Nb₂VRu₅ (Pbam); ML-DFT-r2SCAN; intraband plasma energy at the r2SCAN level: 3.74 eV
Ta₄Ge (P4/nbm); ML-DFT-r2SCAN; plasma frequency: 2.66 eV
CrMnSi₄ (Cmmm); ML-DFT-r2SCAN; plasma frequency: 2.03 eV
Ir₂InAg (P4/mmm); ML-DFT-r2SCAN; plasma frequency: 5.97 eV